Output of a DFT surrogate for materials that may not exist (not calculations)

With ML-r2SCAN+rVV10, we obtain for a (123̄2)-oriented surface of YCdScTe₄ (yttrium cadmium scandium telluride) (R3̄c, no. 167) a γ_surf of 0.54 J/m2.
With ML-r2SCAN, we obtain for a (101̄7)-oriented surface of Ca₁₄MgNp₇MoN₂₃ (R3̄m, no. 166) a γ_surf of 1.07 J/m2.
With ML-r2SCAN, we obtain for a (0 0 1)-oriented surface of Sc₃SiB₆ (Pmma, no. 51) a γ_surf of 1.81 J/m2.
Calculations on the (010) surface of NaCaFeF6 (P212121) with ML-r2SCAN+U yield a γ_surf of 0.52 J/m2.
Calculations on a (1 1 1)-oriented surface of FeTaAl₂ intermetallic (P4/mmm, no. 123) with ML-r2SCAN yield a γ_surf of 2.02 J/m2.
Calculations on the (001) surface of LaGe (Pnma) with ML-r2SCAN yield a γ_surf of 0.83 J/m2.
Calculations on the (10-13) surface of In5Ti5N4 (P-3m1) with ML-r2SCAN yield a γ_surf of 0.99 J/m2.
Calculations on a (101̄2)-oriented surface of HgZr₄N₃ (mercury zirconium nitride) (P6₃/mmc, no. 194) with ML-PBEsol yield a γ_surf of 1.96 J/m2.